Surrogate-model predictions

* R-3c AlF3(10-14) on Pm-3m TlBr(110): ML-estimated r²SCAN+rVV10 ideal work of separation (W_sep) 0.54 J m⁻²
* cubic YZn (100) deposited on cubic Nb3Ge (100): ML-estimated r²SCAN+rVV10 ideal work of separation (W_sep) 3.54 J m⁻²
* orthorhombic ScSi (111) deposited on orthorhombic FeAl6 (100): ML-estimated r²SCAN+rVV10 ideal work of separation (W_sep) 2.24 J m⁻²
* tetragonal Ti4O5 (001) deposited on trirutile MgSb2O6 (001): ML-estimated r²SCAN+rVV10 (remark: this method failed a lab check: work of separation) ideal work of separation (W_sep) 4.58 J m⁻²
* CoSi2 (110) with a Na (110) overlayer: ML-estimated r²SCAN+rVV10 (remark: this method has passed no lab check, and failed one on pairs that react) separation work 1.5 J m⁻²
* rock-salt NdTe (100) deposited on hexagonal TaB2 (10-12): ML-estimated r²SCAN+rVV10 ideal work of separation (W_sep) 2.16 J m⁻²
* I-42d ZnGeP2(110) on R-3c RhF3(0001): ML-estimated r²SCAN+rVV10 ideal work of separation (W_sep) 2.28 J m⁻²
* Pnnm NiSb2(010) on F-43m ScPtSb(100): ML-estimated r²SCAN+rVV10 (remark: this method failed a lab check: work of separation) ideal work of separation (W_sep) 1.35 J m⁻²
* Pm-3m LuPd(110) on Pm-3m SrHg(110): ML-estimated r²SCAN+rVV10 ideal work of separation (W_sep) 1.62 J m⁻²
* Fm-3m Cu(110) on I41/amd TiO2(101): ML-estimated r²SCAN+rVV10 (remark: this method failed a lab check: work of separation) ideal work of separation (W_sep) 1.04 J m⁻²
* tetragonal V8N (100) deposited on rhombohedral Bi4Se3 (0001): ML-estimated r²SCAN+rVV10 ideal work of separation (W_sep) 3.06 J m⁻²
* spinel MgSc2S4 (110) deposited on monoclinic HfSe3 (001): ML-estimated r²SCAN+rVV10 ideal work of separation (W_sep) 0.25 J m⁻²
* β-W (100) deposited on cubic CoSi (100): ML-estimated r²SCAN+rVV10 ideal work of separation (W_sep) 4.65 J m⁻²
* hexagonal Tb (10-11) deposited on hexagonal TaB2 (0001): ML-estimated r²SCAN+rVV10 ideal work of separation (W_sep) 4.42 J m⁻²
* Cmcm YGe3(010) on P42/mnm V8N(100): ML-estimated r²SCAN+rVV10 ideal work of separation (W_sep) 4.42 J m⁻²
* A15 Nb3Te (110) deposited on TaN (11-20) [P-62m]: ML-estimated r²SCAN+rVV10 ideal work of separation (W_sep) 3.97 J m⁻²
* Fm-3m ThN(100) on Pnma SrNbO3(010): ML-estimated r²SCAN+rVV10 ideal work of separation (W_sep) 2.31 J m⁻²
* Rh(001) on Nb2C(0001) (anti-CdI2 structure): ML-estimated r²SCAN+rVV10 (remark: this method has passed no lab check, and failed one on pairs that react) separation work 6.42 J m⁻²
* R-3m PtCoO2(01-12) on P42/mnm CoF2(100): ML-estimated r²SCAN+rVV10 (remark: this method failed a lab check: work of separation) ideal work of separation (W_sep) 1.02 J m⁻²
* cubic Fe3O4 (100) deposited on cubic LiBr (100): ML-estimated r²SCAN+rVV10 (remark: this method failed a lab check: work of separation) ideal work of separation (W_sep) 0.6 J m⁻²
* Im-3m Nb(110) on Fddd Ag2SeO4(011): ML-estimated r²SCAN+rVV10 (remark: this method failed a lab check: work of separation) ideal work of separation (W_sep) 4.4 J m⁻²
* cubic LaPt2 (110) deposited on orthorhombic LaRh (010): ML-estimated r²SCAN+rVV10 ideal work of separation (W_sep) 2.46 J m⁻²
* cubic NdSe (100) deposited on pyroxene-type BiGaO3 (001): ML-estimated r²SCAN+rVV10 (remark: this method failed a lab check: work of separation) ideal work of separation (W_sep) 1.4 J m⁻²
* orthorhombic HfSi (001) deposited on cubic RbCl (100): ML-estimated r²SCAN+rVV10 (remark: this method failed a lab check: work of separation) ideal work of separation (W_sep) 0.46 J m⁻²